C(111) (diamond structure) covered by Ga(010)
functional: ML-r²SCAN+rVV10
remark: this method failed a lab check
work of separation: 0.82 J m-2

PrHo3S6 (P2_1/m), S antisite on the Ho site
functional: ML-r²SCAN+rVV10 with HSE06 band edges
remark: further charges may be stable; 4f levels left out
E(0/+) - E_VBM: 0.72 eV

crystalline HfYN2 in contact with a-Al2O3
functional: ML-DFT-r2SCAN
remark: a learned potential made the glass; this method failed a lab check
Φ_m,eff: 3.93 eV

EuPdHg2 (Cmcm)
functional: ML-r²SCAN+rVV10
E_form: -0.57 eV/atom